{"compound": "TiCu₂AgS₄", "space_group": "I-42m", "system": "sulfur vacancy (V_S) diffusion, path: the easiest", "method": "ML-r2SCAN on a learned potential's paths", "migration barrier E_m [eV]": 0.7}
{"compound": "yttrium tritelluride", "space_group": "Cmcm", "system": "yttrium vacancy (V_Y) diffusion, path: the easiest", "method": "ML-r2SCAN+rVV10 on a learned potential's paths", "migration barrier E_m [eV]": 1.9}